Estimated by a model fitted to DFT

Calculations on the Na2S(111) (Fm-3m)/BaMg2As2(0001) (P-3m1) interface with ML-estimated r2SCAN+rVV10 yield an interface separation energy of 0.98 J m⁻².

With ML-estimated r2SCAN+rVV10, we obtain for the HfGe2(010) (Cmcm)/TaAs2(10-1) (C2/m) interface an interface separation energy of 1.87 J m⁻².

Calculations on the YCuS2(100) (Pnma)/SiSe2(010) (Ibam) interface with ML-estimated r2SCAN+rVV10 yield an interface separation energy of 0.32 J m⁻².

With ML-estimated r2SCAN+rVV10, we obtain for the Ir2P(111) (Fm-3m)/Bi2O2Te(112) (I4/mmm) interface (remark: this method failed a lab check: work of separation) an interface separation energy of 1.46 J m⁻².

Calculations on Fm-3m Ca(100) on Fm-3m Cu(110) with ML-estimated r2SCAN+rVV10 yield an interface separation energy of 2.26 J m⁻².

Calculations on the Ag2BaSnSe4(001) (I222)/NaI(100) (Fm-3m) interface with ML-estimated r2SCAN+rVV10 yield an interface separation energy of 0.22 J m⁻².

With ML-estimated r2SCAN+rVV10, we obtain for the ScS(100) (Fm-3m)/NaMgF3(001) (Pnma) interface (remark: this method failed a lab check: work of separation) an interface separation energy of 0.62 J m⁻².

Calculations on the MnIr(101) (P4/mmm)/Ta2N(11-2-1) (P-31m) interface with ML-estimated r2SCAN+rVV10 yield an interface separation energy of 4.24 J m⁻².

With ML-estimated r2SCAN+rVV10, we obtain for the YB2(10-10) (P6/mmm)/DyCl3(010) (Cmcm) interface (remark: this method failed a lab check: work of separation) an interface separation energy of 1.31 J m⁻².

Calculations on P4mm BaTiO3(100) on Pmc21 InGaN2(100) [wurtzite (11-20)] with ML-estimated r2SCAN+rVV10 yield an interface separation energy of 2.64 J m⁻².

With ML-estimated r2SCAN+rVV10, we obtain for Fm-3m KH(110) on P-4m2 AlInP2(112) [zincblende (110)] an interface separation energy of 1.32 J m⁻².

Calculations on the Au(100) (Fm-3m)/CuI(110) (F-43m) interface with ML-estimated r2SCAN+rVV10 (remark: this method failed a lab check: work of separation) yield an interface separation energy of 0.92 J m⁻².